1. MgPtC4N4(1 0 0) surface (P42/mcm, No. 132): ML-r²SCAN predicted forbidden gap width at the crystal surface 3.8 eV
2. HfCrBaO6 (P-1, No. 2): ML-r²SCAN predicted direct band gap 2.1 eV
3. Ga2SnF8 (C2/m): ML-r2SCAN+U conduction-band density-of-states effective mass 1.0 m₀
4. SnHf2NdF15 (P63mc, No. 186): ML-r²SCAN first-moment Debye temperature 528 K
5. Tl2GeP2S6 (P-3): ML-r2SCAN+rVV10 density 4.7 g/cm³
6. CaSnP2 (I4/m): ML-r2SCAN shifted to the HSE06 gap n(0) 3.0
7. Li2TaS3 (Cmc21): ML-r²SCAN cohesive energy (E_coh) 4.6 eV per atom
8. InCrSbO6 (P42nm): ML-r2SCAN+U Poisson's ratio 0.32
9. ZrPt3 on AlP(001): ML-r2SCAN with HSE06 band edges (remark: this method failed a lab check) p-type Schottky barrier height 1.6 eV
10. PtNiCa2N (P4/mmm, No. 123): ML-r²SCAN stiffness coefficient c13 47 GPa
11. Ca2CdHgS4 (P-4m2): ML-r2SCAN and r2SCAN+rVV10 n 2.2
12. Pd6CuS8 (I4/mmm, No. 139): ML-r²SCAN current spin polarisation P 6 %
13. W2CrCuO8 (C2/c, No. 15): ML-r2SCAN+U and HSE06 IR intensity of the most intense mode 2738 km/mol
14. Nb2ScRb3O8 (P-31m, No. 162): ML-r2SCAN shifted to the HSE06 gap long-wavelength Δn 0.06
15. BiBeLaO (P4/nmm, No. 129): ML-r²SCAN universal elastic anisotropy index 1.1
16. AuCu4Ge (Imma, No. 74): ML-r²SCAN energy width ΔE of the hyperbolic window 0.00 eV